{"compound": "LiTaF6", "space_group": "R-3", "system": "S on F's site, in the growth that favours it most", "method": "ML-r²SCAN with HSE06 band edges", "remark": "further charges may be stable", "formation energy at the VBM for charge state +2 [eV]": -4.91}
{"compound": "magnesium wolframate", "space_group": "P2/c, #13", "system": "cobalt atom occupying a tungsten lattice site (Co_W), in the growth that favours it most", "method": "ML-r²SCAN with HSE06 band edges", "remark": "further charges may be stable", "formation energy at the VBM for charge state +2 [eV]": 2.24}
{"compound": "LaAsO4", "space_group": "I41/amd", "system": "interstitial O, in the growth that favours it most", "method": "ML-r²SCAN with HSE06 band edges", "remark": "further charges may be stable", "formation energy at the VBM for charge state +2 [eV]": 1.13}
{"compound": "scandium orthoniobate", "space_group": "Pnc2, #30", "system": "magnesium atom occupying a scandium lattice site (Mg_Sc), in the growth that favours it most", "method": "ML-r²SCAN with HSE06 band edges", "remark": "further charges may be stable", "formation energy at the VBM for charge state +2 [eV]": 0.00}
{"compound": "cadmium(II) telluride", "space_group": "F-43m, #216", "system": "antisite tellurium on the cadmium sublattice (Te_Cd), in the growth that favours it most", "method": "ML-r²SCAN+rVV10 with HSE06 band edges", "remark": "further charges may be stable", "formation energy at the VBM for charge state +2 [eV]": 0.80}
{"compound": "Co2S3", "space_group": "Pbcn", "system": "interstitial S, in the growth that favours it most", "method": "ML-r²SCAN with HSE06 band edges", "remark": "further charges may be stable", "formation energy at the VBM for charge state +2 [eV]": 3.76}
{"compound": "BaP3", "space_group": "C2/m", "system": "As on P's site, in the growth that favours it most", "method": "ML-r²SCAN+rVV10 with HSE06 band edges", "remark": "further charges may be stable", "formation energy at the VBM for charge state +2 [eV]": 0.77}
{"compound": "α-dilithium oxide", "system": "nitrogen atom occupying an oxygen lattice site (N_O), in the growth that favours it most", "method": "ML-r²SCAN with HSE06 band edges", "remark": "further charges may be stable", "formation energy at the VBM for charge state +2 [eV]": 0.13}